Machine-learning estimates, not calculations

compound; system; functional; binding energy (positive if they attract) (Cu_i(+1) + F_i(-1) → Cu_i–F_i(0)) [eV]
4H-SiC; interstitial Cu next to interstitial F; ML-predicted HSE06; 0.92